Estimated by a model fitted to DFT

ML-estimated r²SCAN+rVV10 gives Co2MnGe(110) [Fm-3m] deposited on ZrB2(0001) [P6/mmm] a separation work of 4.59 J m-2.

ML-estimated r²SCAN+rVV10 predicts that GaAs(110) [F-43m] deposited on SrAu2O4(110) [I41/a] has a separation work of 1.84 J m-2.

ML-estimated r²SCAN+rVV10 gives Cmcm ZrSi(010) on Pnma Ir2Si(100) a separation work of 4.42 J m-2.

ML-estimated r²SCAN+rVV10 gives Pm-3m TmTl(110) on R-3c CaCO3(10-11) (remark: this method failed a lab check: work of separation) a separation work of 1.11 J m-2.

ML-estimated r²SCAN+rVV10 predicts that MnPd(001) [P4/mmm] deposited on ZrRh3(100) [Pm-3m] has a separation work of 5.38 J m-2.

ML-estimated r²SCAN+rVV10 gives Pnma TiB(101) on I4/mcm Cr5B3(101) a separation work of 5.23 J m-2.

ML-estimated r²SCAN+rVV10 gives SrPd5(0001) [P6/mmm] deposited on Er(0001) [P63/mmc] a separation work of 4.61 J m-2.

ML-estimated r²SCAN+rVV10 gives TaAs2(10-1) [C2/m] deposited on YNi2(100) [Fd-3m] a separation work of 2.86 J m-2.

ML-estimated r²SCAN+rVV10 predicts that YSi2(001) [I41/amd] deposited on La2O2Se(01-11) [P-3m1] (remark: this method failed a lab check: work of separation) has a separation work of 0.9 J m-2.

ML-estimated r²SCAN+rVV10 predicts that Bi2Te3(0001) [R-3m] deposited on ZrSe3(001) [P21/m] has a separation work of 0.29 J m-2.

ML-estimated r²SCAN+rVV10 predicts that RuB2(110) [Pmmn] deposited on SrSn(111) [Cmcm] has a separation work of 1.95 J m-2.

ML-estimated r²SCAN+rVV10 gives Re(0001) [P63/mmc] deposited on ZnTe(111)B [F-43m] (remark: this method failed a lab check: work of separation) a separation work of 2.16 J m-2.

ML-estimated r²SCAN+rVV10 gives Pm-3n Mo3Si(111) on Pnma TaVO5(010) (remark: this method failed a lab check: work of separation) a separation work of 2.27 J m-2.

ML-estimated r²SCAN+rVV10 gives the Cu3Au(111)–Ta-terminated Ta2N(10−11) interface (remark: this method has passed no lab check, and failed one on pairs that react) an ideal work of separation (W_sep) of 3.84 J m-2.

ML-estimated r²SCAN+rVV10 gives RbTbS2(10-14) [R-3m] deposited on ZrO2(210) [Pca21] a separation work of 1.12 J m-2.

ML-estimated r²SCAN+rVV10 gives CaF2(110) [Fm-3m] deposited on KMgH3(110) [Pm-3m] a separation work of 0.71 J m-2.